Machine-learning estimates (not simulated directly).

Ni3Si on 3C-SiC(110)
functional: ML-r2SCAN
interface energy: 2.10 J/m²

Ni2In3 on BP(001)
functional: ML-r2SCAN
interface energy: 1.21 J/m²

HfCo/α-Ga2O3(0001) stack
functional: ML-r2SCAN
interface energy: -3.13 J/m²

NbRh3/GaP(100) stack
functional: ML-r2SCAN
interface energy: 0.29 J/m²

IrSi on Ge(001)
functional: ML-r2SCAN
interface energy: 1.21 J/m²

PdTe on InGaP2(001)
functional: ML-r2SCAN
interface energy: 0.53 J/m²

Hf2Ni/Ga2AsP(110) stack
functional: ML-r2SCAN
interface energy: -0.08 J/m²

YSn3/GaSb(100) stack
functional: ML-r2SCAN
interface energy: 0.04 J/m²

ScAs on Ge(001)
functional: ML-r2SCAN
interface energy: 0.97 J/m²

ScRh/Si(110) stack, with In segregation
functional: ML-r2SCAN
interface energy: 0.47 J/m²

Ta3Au/Ge(110) stack
functional: ML-r2SCAN
interface energy: 0.79 J/m²

CaAg/InAlP2(001) stack
functional: ML-r2SCAN
interface energy: -1.06 J/m²

Co2B/Ge(110) stack
functional: ML-r2SCAN
interface energy: 1.46 J/m²

RhO2/InAlAs2(001) stack
functional: ML-r2SCAN
interface energy: -4.57 J/m²

NbNi3 on BeTe(001)
functional: ML-r2SCAN
interface energy: 1.29 J/m²

CrB on ZnTe(001)
functional: ML-r2SCAN
interface energy: 2.35 J/m²

Ni4B3/GaAs(100) stack
functional: ML-r2SCAN
interface energy: 1.36 J/m²

NiGa/ZnO(000-1) stack
functional: ML-r2SCAN
interface energy: 1.10 J/m²

Ta2B on diamond(001)
functional: ML-r2SCAN
interface energy: 4.01 J/m²

CoSn2/ZnS(110) stack
functional: ML-r2SCAN
interface energy: 0.73 J/m²

Sr/AlN(10-10) stack
functional: ML-r2SCAN
interface energy: 1.43 J/m²

Al on CdZnTe2(001)
functional: ML-r2SCAN
interface energy: 0.75 J/m²

Nb3Se4/InAlAs2(001) stack
functional: ML-r2SCAN
interface energy: 0.77 J/m²

ScRh/CdSe(10-10) stack
functional: ML-r2SCAN
interface energy: -0.07 J/m²